# Output of a DFT surrogate for known or invented materials (not first-principles results)

When PbFCl-type BaHCl(001) on a trigonal HfTe₂(0001) substrate is calculated with ML-r2SCAN+rVV10 (remark: this method failed a lab check), the work per unit area to separate the interface into two free surfaces is 0.23 J/m2.

We ran ML-r2SCAN+rVV10 on cubic SrF₂(110) on a monoclinic SrBi₂O₄(100) substrate (remark: this method failed a lab check) and found that its work per unit area to separate the interface into two free surfaces is 0.38 J/m2.

When Fm-3m LaSb(100) on P-3m1 Nd2O2S(0001) is calculated with ML-r2SCAN+rVV10 (remark: this method failed a lab check), the work per unit area to separate the interface into two free surfaces is 0.74 J/m2.

We ran ML-r2SCAN+rVV10 on orthorhombic MgB₄(100) on a cubic CaS(100) substrate (remark: this method failed a lab check) and found that its work per unit area to separate the interface into two free surfaces is 0.68 J/m2.

We ran ML-r2SCAN+rVV10 on bcc W(110) on an orthorhombic Sc₂S₃(001) substrate (remark: this method failed a lab check) and found that its work per unit area to separate the interface into two free surfaces is 1.84 J/m2.

We ran ML-r2SCAN+rVV10 on perovskite LaLuO₃(100) on a cubic ScAl₃(100) substrate (remark: this method failed a lab check) and found that its work per unit area to separate the interface into two free surfaces is 1.68 J/m2.

We ran ML-r2SCAN+rVV10 on hexagonal perovskite Ba₅Nb₄O₁₅(0001) on an orthorhombic P(010) substrate (remark: this method failed a lab check) and found that its work per unit area to separate the interface into two free surfaces is 0.36 J/m2.

When WC-type ZrTe(101̄0) on a cubic Y₃Al₅O₁₂(110) substrate is calculated with ML-r2SCAN+rVV10 (remark: this method failed a lab check), the work per unit area to separate the interface into two free surfaces is 0.66 J/m2.

We ran ML-r2SCAN+rVV10 on tetragonal BiOBr(001) on a tetragonal Ba₂Nb₅O₉(001) substrate (remark: this method failed a lab check) and found that its work per unit area to separate the interface into two free surfaces is 0.77 J/m2.

We ran ML-r2SCAN+rVV10 on fcc Pd(110) on a cubic CoSi₂(110) substrate (remark: this method failed a lab check) and found that its work per unit area to separate the interface into two free surfaces is 4.33 J/m2.

When Pnma Pt2Ge3(001) on P42/mnm ZnF2(100) is calculated with ML-r2SCAN+rVV10 (remark: this method failed a lab check), the work per unit area to separate the interface into two free surfaces is 0.60 J/m2.

When P63/mmc Be(10-10) on P21/c SrBiO3(10-1) is calculated with ML-r2SCAN+rVV10 (remark: this method failed a lab check), the work per unit area to separate the interface into two free surfaces is 3.40 J/m2.

When rhombohedral MoS₂(0001) on a monoclinic As₂Se₃(010) substrate is calculated with ML-r2SCAN+rVV10 (remark: this method failed a lab check), the work per unit area to separate the interface into two free surfaces is 0.26 J/m2.

When I4/mmm SnF4(001) on P63/mmc CuAlO2(10-10) is calculated with ML-r2SCAN+rVV10 (remark: this method failed a lab check), the work per unit area to separate the interface into two free surfaces is 0.54 J/m2.

We ran ML-r2SCAN+rVV10 on double perovskite Ca₃WO₆(010) on a rhombohedral KLaO₂(0001) substrate (remark: this method failed a lab check) and found that its work per unit area to separate the interface into two free surfaces is 0.38 J/m2.

When FeB-type ZrGe(010) on a cubic SrTl(111) substrate is calculated with ML-r2SCAN+rVV10 (remark: this method failed a lab check), the work per unit area to separate the interface into two free surfaces is 1.67 J/m2.

We ran ML-r2SCAN+rVV10 on cubic CdSe(110) on a matlockite-type PbBrF(001) substrate (remark: this method failed a lab check) and found that its work per unit area to separate the interface into two free surfaces is 0.25 J/m2.

We ran ML-r2SCAN+rVV10 on cubic TiN(100) on an orthorhombic GeAsSe(001) substrate (remark: this method failed a lab check) and found that its work per unit area to separate the interface into two free surfaces is 0.67 J/m2.

When tetragonal Ta₂Ni(110) on a hexagonal Ru(0001) substrate, coincidence cell 2 is calculated with ML-r2SCAN+rVV10 (remark: this method failed a lab check), the work per unit area to separate the interface into two free surfaces is 5.61 J/m2.

When cubic RbHgF₃(100) on a cubic CaO(100) substrate, coincidence cell 2 is calculated with ML-r2SCAN+rVV10 (remark: this method failed a lab check), the work per unit area to separate the interface into two free surfaces is 1.38 J/m2.

We ran ML-r2SCAN+rVV10 on antifluorite Na₂Te(110) on an orthorhombic SrZrO₃(001) substrate (remark: this method failed a lab check) and found that its work per unit area to separate the interface into two free surfaces is 0.80 J/m2.

When hexagonal TiSe(101̄0) on a cubic CoSi₂(111) substrate is calculated with ML-r2SCAN+rVV10 (remark: this method failed a lab check), the work per unit area to separate the interface into two free surfaces is 1.52 J/m2.

When cubic V₃Sn(100) on a cubic PrN(100) substrate is calculated with ML-r2SCAN+rVV10 (remark: this method failed a lab check), the work per unit area to separate the interface into two free surfaces is 2.29 J/m2.

We ran ML-r2SCAN+rVV10 on tetragonal KN₃(100) on a rhombohedral CsICl₂(011̄2) substrate, coincidence cell 2 (remark: this method failed a lab check) and found that its work per unit area to separate the interface into two free surfaces is 0.22 J/m2.